Approximate values from a learned model for materials that may not exist (not calculations):

Ni4Rh3Ir4 (Immm), (105) surface by ML-r²SCAN => adsorption energy of NH3 by r2SCAN -1.16 eV
LaBi2InO4Br2 (C222), (201) surface by an ML model of the study of adsorption in HSE06+D4 (starting from r2SCAN's structures) => adsorption energy of CO by HSE06+D4 -0.54 eV
Pd3K2Se2 (R-3m), (0001) surface by ML-r²SCAN => adsorption energy of H by r2SCAN 0.04 eV
FeZn₁₂(43̄1̄1) surface (R3̄) by ML-RPBE => adsorption energy of C by RPBE 2.90 eV
HfSi₂As₂S₂(011̄1) surface (P3̄m1) by an ML model of the study of adsorption in HSE06+D4 (starting from r2SCAN's structures) => adsorption energy of Cl by HSE06+D4 -1.28 eV
Ta5B6 (Cmmm), (010) surface by an ML model of the study of adsorption in HSE06+D4 (starting from r2SCAN's structures) => adsorption energy of CO by HSE06+D4 -2.85 eV
Fe₃Pd₄Si(0001) surface (R3̄m) by ML-RPBE => adsorption energy of H by RPBE -0.08 eV
Fe4NiIr7 (P-3m1), (01-12) surface by ML-r²SCAN => adsorption energy of CO by r2SCAN -2.30 eV
CsGdBeTe₃(021) surface (Cmcm) by ML-r²SCAN => adsorption energy of OH by r2SCAN -0.07 eV
B2MnTeO6 (P21/c), (001) surface by an ML model of the study of adsorption in HSE06+D4 (starting from r2SCAN's structures) => adsorption energy of OH by HSE06+D4 1.25 eV
V13Si3 (Pm-3m), (110) surface by ML-RPBE => adsorption energy of O by RPBE -2.57 eV
YNiSi(101) surface (Pnma) by ML-RPBE => adsorption energy of H by RPBE -0.66 eV
MoNi₃(010) surface (Pmmn) by an ML model of the study of adsorption in HSE06+D4 (starting from r2SCAN's structures) => adsorption energy of H by HSE06+D4 -0.97 eV
ThBa₂Zn₂(112) surface (P4/nmm) by ML-r²SCAN => adsorption energy of CH3 by r2SCAN 0.10 eV
Ta₃AlN(130) surface (Cmcm) by ML-RPBE => adsorption energy of N by RPBE -1.75 eV
NaSc₄SiP₅(010) surface (C2/m) by ML-RPBE => adsorption energy of CH3 by RPBE 0.59 eV